Machine-learning estimates (not calculations)

Q: What does ML-r2SCAN+rVV10 give for GeBiN [P3m1]?
A: The density of states at the Fermi level with spin-orbit coupling is 0.176 per eV per atom.